Estimated by a model fitted to DFT

According to ML-HSE06, a S dopant on a C site paired with a S dopant on a C site in 4H-SiC (P6_3mc, hexagonal) (remark: shallow levels aren't counted) has an Ec − ε(+2/+4) of 1.63 eV.

According to ML-predicted HSE06, interstitial Na paired with interstitial H in wurtzite AlN (P6_3mc, hexagonal) has a binding energy for (H(i)–Na(i))^•• formed from H(i)^• + Na(i)^• (isolated defects minus complex) of -0.3 eV.

According to ML-estimated HSE06, Be on Hf's site next to Ta on Hf's site in HfO2 (Pca21) has a binding energy for (Be(Hf)–Ta(Hf))′′ formed from Be(Hf)′′ + Ta(Hf)^× (isolated defects minus complex) of 0.23 eV.

At the ML-predicted HSE06 level, Li on Al's site next to S on O's site in α-Al2O3 (R-3c) shows a binding energy for neutral pair from neutral constituents (isolated defects minus complex) of 3.37 eV.

According to estimated r2SCAN, migration of the Br interstitial in GeO2 (P4_2/mnm, tetragonal) (rutile, q = -1) has a migration barrier of 0.37 eV.

According to surrogate HSE06, Ca on In's site next to Zr on In's site in bixbyite In2O3 (Ia-3) (remark: shallow levels aren't counted) has an ε(0/+1) − Ev of 0.32 eV.

According to ML-estimated HSE06, S on P's site next to interstitial Li in zinc-blende InP (F-43m) has a binding energy for Fermi level at the valence band maximum (isolated defects minus complex) of -0.44 eV.

According to estimated HSE06, interstitial Ni paired with a substitutional Au atom in diamond cubic Si (Fd-3m, cubic) (remark: shallow levels aren't counted) has an ε(0/+1) − Ev of 0.2 eV.

At the estimated HSE06 level, Zr on W's site next to interstitial H in 2H-WS2 (P63/mmc) shows a binding energy for Fermi level in the middle of the gap (isolated defects minus complex) of 1.52 eV.

At the ML-estimated HSE06 level, a Te dopant on an O site paired with a Ta dopant on an In site in InGaZnO4 (P2/m, monoclinic) (alloy with ordered site occupancy) (remark: shallow levels aren't counted) shows an Ec − ε(+2/+4) of 2.33 eV.

At the ML-estimated HSE06 level, migration of the Sb interstitial in TiO2 (P4_2/mnm, tetragonal) (rutile, q = -1) shows a migration barrier of 1.17 eV.

At the surrogate HSE06 level, interstitial Be paired with a Na dopant on a Hf site in HfZrO4 (Pc, monoclinic) (alloy with ordered site occupancy) shows a binding energy for (Na(Hf)–Be(i))^• formed from Na(Hf)′ + Be(i)^•• (isolated defects minus complex) of 1 eV.

At the estimated r2SCAN level, migration of the Cl interstitial in Y2O3 (Ia-3, cubic) (bixbyite, q = -1) shows a migration barrier of 1.62 eV.

At the ML-estimated HSE06 level, interstitial F paired with a Na dopant on a Ga site in beta-Ga2O3 shows a binding energy for (Na(Ga)–F(i))^× formed from Na(Ga)^× + F(i)^× (isolated defects minus complex) of 1.45 eV.

At the ML-predicted HSE06 level, interstitial H paired with a vacant Si site in quartz (SiO2) (P3_221, trigonal) (remark: shallow levels aren't counted) shows an ε(−2/−1) − Ev of 4.89 eV.

At the ML-predicted HSE06 level, Al on Ca's site next to interstitial Co in CaF2 (Fm-3m) (remark: shallow levels aren't counted) shows an acceptor ionization energy (−1/0) of 9.05 eV.